A fitted model's guesses for possibly hypothetical materials (not calculations).

| Crystal | Method | Remark | Valence offset (film less substrate) [eV] |
|---|---|---|---|
| R-3m RbErS2(10-14) on P212121 Ag2SiO3(010) | ML-r²SCAN+rVV10 with HSE06 band edges | 4f levels left out | 0.42 |
| BiFeO3(11-20) (R3c)/Sr2Ta2O7(010) (Cmcm) heterostructure | ML-r²SCAN+rVV10 with HSE06 band edges | - | 1.18 |
| I4/mcm TlInTe2(100) on P63/mmc GaS(0001) | ML-r²SCAN+rVV10 with HSE06 band edges | - | 0.68 |
| Fm-3m SrO(100) on P63mc ZnO(11-20) | ML-r²SCAN+rVV10 with HSE06 band edges | - | -0.08 |
| ZrO2(110) (Fm-3m)/B6As(0001) (R-3m) heterostructure, lattice match 3 | ML-r²SCAN+rVV10 with HSE06 band edges | - | -2.41 |
| C2/c ZnSiO3(110) on Fm-3m CaF2(111) | ML-r²SCAN+rVV10 with HSE06 band edges | - | 1.73 |
| Fm-3m ZrO2(111) on Cmcm Ta3N5(001) | ML-r²SCAN+rVV10 with HSE06 band edges | - | -1.82 |
| TlI(010) (Cmcm)/AlGaN2(010) (Pmc21) [wurtzite (10-10)] heterostructure | ML-r²SCAN+rVV10 with HSE06 band edges | - | 0.73 |
| Lu2O3(110) (Ia-3)/InGaO3(11-20) (P63/mmc) heterostructure | ML-r²SCAN+rVV10 with HSE06 band edges | - | 0.15 |
| P4/nmm LaOCl(001) on Fm-3m Tl2PtCl6(111) | ML-r²SCAN+rVV10 with HSE06 band edges | - | -0.24 |
| Tm2O3(110) (Ia-3)/AlF3(01-12) (R-3c) heterostructure | ML-r²SCAN+rVV10 with HSE06 band edges | 4f levels left out | 4.35 |
| NaCl(110) (Fm-3m)/LiTlSe2(10-14) (R-3m) heterostructure | ML-r²SCAN+rVV10 with HSE06 band edges | - | -2.56 |
| R-3 MgTiO3(01-12) on Cmce BaSiN2(010) | ML-r²SCAN+rVV10 with HSE06 band edges | - | -3.72 |
| CaS(100) (Fm-3m)/B(10-11) (R-3m) heterostructure | ML-r²SCAN+rVV10 with HSE06 band edges | - | -2.33 |
| MgGeP2(100) (I-42d)/MoTe2(0001) (P63/mmc) heterostructure | ML-r²SCAN+rVV10 with HSE06 band edges | - | -0.17 |
| Na2Se(110) (Fm-3m)/TlBr(110) (Pm-3m) heterostructure, lattice match 3 | ML-r²SCAN+rVV10 with HSE06 band edges | - | 0.12 |
| Fm-3m LiI(110) on P63/mmc MoS2(0001) | ML-r²SCAN+rVV10 with HSE06 band edges | - | -0.51 |
| Fm-3m K2SnCl6(110) on I-42d CuInS2(110) | ML-r²SCAN+rVV10 with HSE06 band edges | - | -2.87 |
| SnSe(010) (Cmcm)/Ge3N4(10-10) (P31c) heterostructure | ML-r²SCAN+rVV10 with HSE06 band edges | - | 1.51 |
| Fm-3m KBr(100) on Ima2 Sr2In2O5(100) | ML-r²SCAN+rVV10 with HSE06 band edges | - | -2.30 |
| Bi2O3(010) (P21/c)/HfO2(111) (Fm-3m) heterostructure | ML-r²SCAN+rVV10 with HSE06 band edges | - | 1.06 |
| LaTaO4(100) (P21/c)/HgI2(001) (P42/nmc) heterostructure | ML-r²SCAN+rVV10 with HSE06 band edges | - | -0.74 |
| PbTe(100) (Fm-3m)/HfS2(0001) (P-3m1) heterostructure | ML-r²SCAN+rVV10 with HSE06 band edges | - | 1.69 |
| InSb(110) (F-43m)/Cu3VSe4(100) (P-43m) heterostructure | ML-r²SCAN+rVV10 with HSE06 band edges | - | 0.70 |
| BaTiO3(100) (Amm2)/La2O2S(0001) (P-3m1) heterostructure, lattice match 3 | ML-r²SCAN+rVV10 with HSE06 band edges | - | -0.87 |
| Li2Se(110) (Fm-3m)/Na2Se(110) (Fm-3m) heterostructure | ML-r²SCAN+rVV10 with HSE06 band edges | - | 0.19 |
| F-43m Li2AgSb(100) on P42/mnm TiO2(101) | ML-r²SCAN+rVV10 with HSE06 band edges | - | 3.57 |
| CuBS2(101) (I-42d)/PbClF(001) (P4/nmm) heterostructure | ML-r²SCAN+rVV10 with HSE06 band edges | - | 2.59 |
| Ge2Sb2Te5(0001) (P-3m1)/SiC2N4(110) (Pn-3m) heterostructure | ML-r²SCAN+rVV10 with HSE06 band edges | - | 2.56 |
| MgMoO4(010) (C2/m)/V2O5(001) (P21/m) heterostructure | ML-r²SCAN+rVV10 with HSE06 band edges | - | 1.57 |
| Fm-3m CaF2(110) on R-3m RbTmS2(10-14) | ML-r²SCAN+rVV10 with HSE06 band edges | 4f levels left out | -4.76 |
| CdS(11-20) (P63mc)/YAlO3(100) (Pnma) heterostructure | ML-r²SCAN+rVV10 with HSE06 band edges | - | 1.79 |